Estimates from a network trained on simulations for known or invented materials (not simulated directly):

We ran ML-r2SCAN+rVV10 on amorphous Mg48Fe44Zr8 oxynitride with 33% N (remark: a learned potential made the glass) and found that its mass density ρm is 4.2 g/cm³.